Machine-learning estimates, not calculations

film of molybdenum digermanide (101) on actinium(111) / estimated r2SCAN+rVV10 / W_sep 2.75 J m-2
film of α-W(110) on manganese phosphorus trisulfide (001) / estimated r2SCAN+rVV10 (remark: this method failed a lab check: work of separation) / W_sep 1.94 J m-2
film of tantalum disilicide (10-11) on NaErS2(10-11) / estimated r2SCAN+rVV10 (remark: this method failed a lab check: work of separation) / W_sep 1.21 J m-2
film of aluminum(100) on ScNiBi(100) / estimated r2SCAN+rVV10 (remark: this method failed a lab check: work of separation) / W_sep 2.3 J m-2
film of HoTl(110) on cubic germanium telluride (110) / estimated r2SCAN+rVV10 (remark: this method failed a lab check: work of separation) / W_sep 1.44 J m-2
film of Ba2BiSbO6(11-20) on KTbS2(10-14) / estimated r2SCAN+rVV10 / W_sep 0.67 J m-2
film of nickel subsulfide (10-11) on strontium fluoride (110) / estimated r2SCAN+rVV10 (remark: this method failed a lab check: work of separation) / W_sep 0.53 J m-2
film of vanadium tetrasulfide (010) on silver sulfate (111) / estimated r2SCAN+rVV10 / W_sep 0.56 J m-2
film of vanadium monoboride (111) on palladium silicide (10-10) / estimated r2SCAN+rVV10 / W_sep 3.45 J m-2
film of molybdenum disilicide (101) on ditantalum silicide (112) / estimated r2SCAN+rVV10 / W_sep 4.11 J m-2
Fd-3m YRh2(111) on Pnma MoO3(100) / estimated r2SCAN+rVV10 (remark: this method failed a lab check: work of separation) / W_sep 3.62 J m-2
film of protactinium nitride (100) on silicon(100) / estimated r2SCAN+rVV10 (remark: this method failed a lab check: work of separation) / W_sep 1.99 J m-2